Machine-learning estimates, not calculations

| compound | space group | case | functional | result |
|---|---|---|---|---|
| HfZrO4 | Pc | Mg in place of one Hf atom beside a B atom occupying a Zr site, an ordered alloy | ML-HSE06 | binding energy (positive if they attract) (B_Zr(-1) + Mg_Hf(-2) → B_Zr–Mg_Hf(-3)) 0.06 eV |
| monoclinic hafnia | P2₁/c | vanadium interstitial complexed with a fluorine interstitial | estimated hybrid DFT (HSE06) | pairing energy (energy cost of separating the pair) for Fᵢ⁰ + vanadiumᵢ⁺³ ⇌ (Fᵢ–vanadiumᵢ)⁺³ 0.22 eV |
| α-Al2O3 | - | first-neighbour pair formed by the La-on-Al substitution and the B_Al substitutional defect | ML-HSE06 | binding energy associated with B_Al(+1) + La_Al(+1) → B_Al–La_Al(+2) 0.76 eV |
| rock-salt MgO | - | vacancy of Mg next to interstitial Mn | ML-predicted HSE06 | defect-pair binding energy for v_Mg(-2) + Mn_i(0) → v_Mg–Mn_i(-2) 1 eV |
| bulk hexagonal BN | - | nearest-neighbor pair of a lutetium atom occupying a boron site and calcium on the boron site | estimated HSE06 | pair binding energy at total charge +2 1.3 eV |
| zinc-blende AlAs | F-43m | C in place of one As atom next to a Cu atom at an interstitial site | ML-estimated HSE06 | binding energy for C_As(-1) + Cu_i(+1) → C_As–Cu_i(0) 0.64 eV |
| hexagonal GaN | - | Ag_Ga substitutional defect adjacent to Ag substituting for Ga | estimated HSE06 | binding energy (positive if they attract) (Ag_Ga(-2) + Ag_Ga(-1) → Ag_Ga–Ag_Ga(-3)) -0.47 eV |
| HfSiO4 | I41/amd | substitutional Ta on the Hf site immediately neighbouring substitutional Zn on the Si site | surrogate HSE06 | binding energy (positive if they attract) (Ta_Hf(+1) + Zn_Si(-1) → Ta_Hf–Zn_Si(0)) 0.75 eV |
| m-ZrO2 | - | Sb on Zr's site next to Sr on Zr's site | ML-estimated HSE06 | neutral complex dissociation energy 2.92 eV |
| hexagonal La2O3 | - | Sb_La substitutional defect and Be occupying one La site side by side | ML-HSE06 | binding energy at E_F = the conduction band's bottom 0.04 eV |
| wurtzite ZnO | - | single N interstitial as a nearest neighbour of Cl substituting for O | estimated HSE06 | charge-conserving binding energy for Cl_O(+1) + N_i(0) → Cl_O–N_i(+1) -0.33 eV |
| bixbyite In2O3 | - | Cu atom at an interstitial site beside S at an O site | ML-estimated HSE06 | pair binding energy for a Fermi level at the conduction band's bottom 0.41 eV |
| crystalline InGaZnO4, with Ga and Zn ordered in rows | - | missing In atom paired with an O interstitial | surrogate HSE06 | reaction energy gain for v_In(0) + O_i(+1) + h⁺ → v_In–O_i(+2) 2.72 eV |
| zircon, ZrSiO4 | - | nearest-neighbor pair of a Cu interstitial and Sc in place of one Zr atom | ML-estimated HSE06 | pair binding energy at total charge +1 1.19 eV |
| zinc-blende ZnTe | - | vacant Zn site next to a Cu interstitial | estimated HSE06 | binding energy (positive if they attract) (v_Zn(-1) + Cu_i(+1) → v_Zn–Cu_i(0)) 0.82 eV |
| bulk 2H-WSe2 | - | La_W substitutional defect immediately neighbouring O occupying one Se site | ML-HSE06 | binding energy in the neutral charge state 1.01 eV |
| β-Ga2O3 | C2/m | Li occupying one Ga site and a single Mn atom replacing Ga on neighbouring sites | surrogate HSE06 | binding energy of the neutral pair 1.41 eV |
| silicon | - | 1NN complex of a single As atom replacing Si with Co at an interstitial site | ML-predicted HSE06 | neutral complex dissociation energy 0.22 eV |
| cubic InP | F-43m | Sn_In-Te_P complex | surrogate HSE06 | binding energy associated with Sn_In(+1) + Te_P(+1) + 2 e⁻ → Sn_In–Te_P(0) -0.42 eV |
| rhombohedral LaAlO3 | - | Cd_La-P_O pair | surrogate HSE06 | complex binding energy with E_F at mid-gap 0.47 eV |
| zinc-blende GaAs | - | Sn atom occupying a Ga site beside F replacing an As atom | estimated HSE06 | binding energy of the pair in charge state +3 -0.6 eV |
| zinc-blende Si$_{0.5}$Ge$_{0.5}$ | - | interstitial vanadium adjacent to a missing germanium atom, long-range-ordered alloy | ML-predicted HSE06 | pairing energy for $\mathrm{v_{Ge}}$′ + $\mathrm{vanadium_{i}}^{•}$ → ($\mathrm{v_{Ge}}$–$\mathrm{vanadium_{i}}$)$^{×}$ (positive if bound) 2.6 eV |
| alpha-quartz SiO2 | P3221 | nearest-neighbour pair of substitutional Re on the Si site and the P_Si substitutional defect | ML-estimated HSE06 | neutral-state association energy 2.03 eV |
| 2H-MoS2 | P63/mmc | Se substituting for S beside a Mg_Mo substitution | ML-estimated HSE06 | fixed-charge binding energy for Mg_Mo(-2) + Se_S(0) → Mg_Mo–Se_S(-2) 0.06 eV |